ML-r2SCAN+rVV10 gives Sc<sub>3</sub>Ge<sub>6</sub>N<sub>11</sub> in No. 100 an effective mass of holes of 1.8 mₑ.

an ML model of a dielectric-dependent hybrid+SOC predicts that the junction between Sr<sub>0.5</sub>Ba<sub>0.5</sub>TiO<sub>3</sub> and CaHfO<sub>3</sub> grown on SrTiO<sub>3</sub>(001) (remark: this method failed a lab check) has an E<sub>c</sub>(CaHfO<sub>3</sub>) - E<sub>c</sub>(Ba<sub>0.5</sub>Sr<sub>0.5</sub>TiO<sub>3</sub>) of 2.7 eV.

ML-r2SCAN+rVV10 gives amorphous Cu66Y13Mg11Al10 oxynitride with 56% N (remark: a learned potential made the glass) an energy of formation ΔE<sub>f</sub> of -1.1 eV/atom.

ML-HSE06 predicts that LiPrSiO<sub>4</sub> in No. 82 has an optical permittivity ε<sub>opt</sub> of 3.1.